README: all listed values are machine-learned estimates of what the stated method would give and should not be cited as calculations or measurements. Some random noise has been added.

Estimated DFT-HSE06 E_bind (> 0 is attractive) for neutral defects for the H-Ru pair (H_Ge–Ru_Ge) in zincblende SiGe (chemically ordered alloy): 0.5 eV.
For interstitial Pd next to interstitial Ta in Cu2O (Pn-3m), estimated DFT-HSE06 gives the association energy for neutral defects (> 0 is attractive) as 2.0 eV.
What does estimated DFT-HSE06 give for the cluster binding energy (isolated neutral vacancy and dopants minus the neutral cluster) of a vacant site bordered by one N and one Be in substitutional positions in Ge? 2.0 eV.
Turning to the Zn_i-Pt_Ti associate in rutile (titanium(IV) oxide), the estimated DFT-HSE06 binding energy Eb (neutral pair from neutral constituents, positive means attraction) amounts to 2.5 eV.
When RuAl (110) bonded to TaB (111) (CrB type) with B at a dose of 8.8e14 cm^-2 in between (remark: this method has passed no lab check, and failed one on pairs that react) is treated with estimated r²SCAN+rVV10, the relaxed separation energy per unit area is 4.43 J m⁻².
With estimated DFT-r2SCAN, the work of separation (relaxed separated slabs minus the joined interface, per unit area, with the impurity on its preferred side) for Mo$_{2}$C (111) (ζ-Fe2N type) covered first with F at 11.2 atoms per nm² and then with Nb (110) (remark: not checked against measurements) is 0.6 J m⁻².
Density functional theory with estimated DFT-r2SCAN puts the minimum segregation energy (interface minus semiconductor interior, at the most favourable site) for the IrSn/Si (001) heterointerface hosting N substituting for Si (remark: an idealized interface) at -1.6 eV.
